Rough figures, taken from calculations and perturbed at random.

With exchange and correlation described by approximate hybrid DFT (HSE06), the migration barrier (within the (0 0 1) plane) for diffusion of interstitial Cu in wurtzite beryllium oxide (q=+1) is about 0.3 eV.
With approximate DFT (r2SCAN), the migration barrier (within the (0 0 1) plane) for N migration by the vacancy mechanism in BeO (P63mc, wurtzite, on O's site, paired with a vacancy of O, charge -1) (remark: At the highest saddle the closed shell isn't the lowest electronic state) is 5.25 eV.
Modelling diffusion of interstitial Ge in zinc selenide (ZnSe) (q=0) with approximate hybrid DFT (HSE06), one finds that the migration barrier (in all three dimensions) is about 0.7 eV.
This section concerns diffusion of the N_O-V_O complex in rutile tin dioxide (q=+1), whose migration barrier (along [0 0 1]) in approximate hybrid DFT (HSE06) is about 1.91 eV.
Approximate DFT (r2SCAN) predicts the migration barrier (in all three dimensions) for diffusion of interstitial Cu in bixbyite indium oxide (q=+2, unpaired electrons: 1) to be 0.6 eV.
Q: What is the approximate DFT (r2SCAN) migration barrier (in all three dimensions) for O migration by the interstitial mechanism in TiC (Fm-3m, rock-salt)? A: about 4.12 eV.
Using approximate DFT (r2SCAN), we find that the migration barrier (in all three dimensions) for diffusion of interstitial Sn in rhombohedral lanthanum aluminate (q=0) (remark: r2SCAN's barrier changed by -0.60 eV from the smaller supercell to the larger, so it may not be converged in the cell's size) is about 1.76 eV.
Applied to diffusion of the Al_Cu-V_Cu complex in copper (Cu), approximate DFT (r2SCAN) gives the migration barrier (in all three dimensions) as about 0.6 eV.
With the approximate hybrid DFT (HSE06) functional, the migration barrier (along [1 0 0]) for diffusion of interstitial Pt in ordered ferroelectric Hf₀.₅Zr₀.₅O₂ (q=0) works out to 1.39 eV.
The predicted migration barrier (along [1 -1 0]) for diffusion of interstitial Ru in rutile tin dioxide (q=+3, unpaired electrons: 1) (remark: r2SCAN's barrier changed by -0.32 eV from the smaller supercell to the larger, so it may not be converged in the cell's size; If the spin changes on the way, to 3 unpaired electrons, the barrier in r2SCAN could be as low as 1.95 eV; If the spin changes on the way, to 3 unpaired electrons, the barrier in HSE06 could be as low as 2.03 eV), using approximate DFT (r2SCAN), is 2.3 eV.
With the approximate DFT (r2SCAN) functional, the migration barrier (within the (0 0 1) plane) for Mn migration by the interstitial mechanism in WS2 (P63/mmc, bulk 2H, charge +2, unpaired electrons: 5) works out to about 0.77 eV.
Approximate hybrid DFT (HSE06) puts the migration barrier (within the (0 0 1) plane) for diffusion of interstitial F in 4H-silicon carbide (q=-1) at about 2.52 eV.
Based on approximate DFT (r2SCAN), the migration barrier (in all three dimensions) for diffusion of interstitial Ti in zincblende zinc sulfide (q=+1, unpaired electrons: 3) (remark: If the spin changes on the way, to 1 unpaired electrons, the barrier in r2SCAN could be as low as 1.22 eV; If the spin changes on the way, to 1 unpaired electrons, the barrier in HSE06 could be as low as 1.34 eV) is estimated at 1.16 eV.
In the approximate DFT (r2SCAN) description of diffusion of interstitial Ta in germanium (Ge) (q=+2, unpaired electrons: 3), the migration barrier (in all three dimensions) is 1.95 eV.
The short answer is that the approximate hybrid DFT (HSE06) migration barrier (along [0 0 1]) for diffusion of interstitial Sn in β-silicon nitride (q=0) is about 0.00 eV.
Checked the approximate hybrid DFT (HSE06) migration barrier (in all three dimensions) for diffusion of the Li_Zn-V_Zn complex in zinc selenide (ZnSe) (q=-3) (remark: The guest and the vacancy have formal charges of one sign, so they may repel, and be kept together only by the definition) and got 0.89 eV.
Using approximate hybrid DFT (HSE06), we find that the migration barrier (within the (0 0 1) plane) for diffusion of interstitial In in bulk 2H-tungsten diselenide (q=+1) (remark: r2SCAN's barrier changed by -0.24 eV from the smaller supercell to the larger, so it may not be converged in the cell's size) is about 1.81 eV.
